Estimates, from a fitted model

Columns: ML-estimated bulk modulus K [GPa]; ML-estimated melting point [kelvins]; ML-estimated Young's modulus [GPa]; ML-estimated Debye temperature Θ_D [kelvin]; ML-estimated atomic volume [Å³ per atom]
BaS6 = 17.7 687 23.5 195 26.0
Co3BiO6 = 145 1455 166 404 11.01
Ni0.93Co0.07S2 = 87 1217 132 419 15.52
Pt6Si2O = 227 1517 183 239 14.27
O0.1Sb0.9 = 41.4 663 53 181 27.8
Mg(BF4)2 = 20.3 485 42.8 366 12.09
Zn6O = 82 841 99 301 14.98
IBr3 = 8.6 340 13.9 111 35.4
Hf2HSe = 134 1950 178 315 15.60
Mn2EuBi2 = 35.3 1185 53 174 29.4
Cr1.5Sb0.5O3 = 151 1839 205 531 11.02
O3Ru5 = 253 1614 203 391 11.48
In4Cd3Te9 = 27.9 1058 37.0 159 33.9
CuSe2I = 28.3 695 34.1 170 27.4
Hf2Rb4PBr17 = 10.2 688 14.1 116 34.2
Rb3Sb2Cl9 = 14.7 813 19.4 167 31.8
CF8 = 4.87 96.1 8.3 156 14.55
V2ZnB = 173 1820 278 583 11.82
La2Ta = 45.9 1382 53 160 30.1
YNaSi3O8 = 75 1602 101 518 13.11
CuLi2F4 = 55 964 78 456 10.25
Sb4Mo5 [I4/m] = 111 1673 165 316 19.55
AlLaS4 = 51 1339 65 298 22.7
YAgSe2 = 54 1394 62 215 24.8
CaCuSr = 23.2 802 25.2 193 33.9
K2CeNb2S8 = 30.5 1254 41.5 237 25.2
PbCsI2Cl = 14.3 782 18.8 115 42.0
Gd0.03Y0.97 = 41.3 1695 62 236 33.1
Sr11O10 = 91 2772 143 427 17.20
Hf0.56Ti0.44B2 = 252 3436 561 853 9.28
Ho2V2O7 = 199 2200 226 477 11.43
Ru0.89Co0.11O2 = 264 1626 246 542 10.33